Surrogate-model predictions

{"formula": "AlNbO4(20-1)/BaSiN2(010) interface", "xc": "surrogate r2SCAN+rVV10", "W_sep [J m⁻²]": 0.8}
{"formula": "Ag(111)/W5Si3(101) interface", "xc": "surrogate r2SCAN+rVV10", "remark": "this method has passed no lab check, and failed one on pairs that react", "W_sep [J m⁻²]": 2.54}
{"formula": "LuMg(100)/CaGe2O5(010) interface", "xc": "surrogate r2SCAN+rVV10", "remark": "this method failed a lab check: work of separation", "W_sep [J m⁻²]": 2.18}
{"formula": "YSi(010)/Nb3Pt(110) interface", "xc": "surrogate r2SCAN+rVV10", "W_sep [J m⁻²]": 3.23}
{"formula": "Pt3Ge(101)/PrMg(100) interface", "xc": "surrogate r2SCAN+rVV10", "W_sep [J m⁻²]": 3.74}
{"formula": "Tc(10-11)/K2Se3(110) interface", "xc": "surrogate r2SCAN+rVV10", "remark": "this method failed a lab check: work of separation", "W_sep [J m⁻²]": 2.66}
{"formula": "Hf2Ge(101)/NdHg(100) interface", "xc": "surrogate r2SCAN+rVV10", "W_sep [J m⁻²]": 2.53}
{"formula": "Ti2O3(11-20)/CrO2(100) interface", "xc": "surrogate r2SCAN+rVV10", "W_sep [J m⁻²]": 3.87}
{"formula": "Ta3AlC2(0001)/Rb2Se(111) interface", "xc": "surrogate r2SCAN+rVV10", "remark": "this method failed a lab check: work of separation", "W_sep [J m⁻²]": 0.37}
{"formula": "Fm-3m Co2FeAl(110) on F-43m AlP(110)", "xc": "surrogate r2SCAN+rVV10", "remark": "this method failed a lab check: work of separation", "W_sep [J m⁻²]": 2.38}
{"formula": "Cu3Au(111)/rutile-type GeO2(101) interface", "xc": "surrogate r2SCAN+rVV10", "remark": "this method failed a lab check: a work of adhesion's change between two substrates", "W_sep [J m⁻²]": 1.36}
{"formula": "Cr3C2(101)/AuSn(10-10) interface", "xc": "surrogate r2SCAN+rVV10", "W_sep [J m⁻²]": 2.21}
{"formula": "Os(0001)/Si2N2O(010) interface", "xc": "surrogate r2SCAN+rVV10", "remark": "this method failed its lab check", "W_sep [J m⁻²]": 2.51}
{"formula": "Zn(0001)/ZnSe(111)A interface", "xc": "surrogate r2SCAN+rVV10", "remark": "this method failed a lab check: work of separation", "W_sep [J m⁻²]": 0.58}
{"formula": "PtCoO2(01-12)/Pd(100) interface", "xc": "surrogate r2SCAN+rVV10", "W_sep [J m⁻²]": 2.42}
{"formula": "Se(10-10)/CsS(010) interface", "xc": "surrogate r2SCAN+rVV10", "W_sep [J m⁻²]": 0.34}